| compound | method | remark | ideal work of separation with unrelaxed surfaces [J/m^2] |
|---|---|---|---|
| FePd/HfSiO4 interface | ML-r²SCAN | a learned potential made the glass | 0.8 |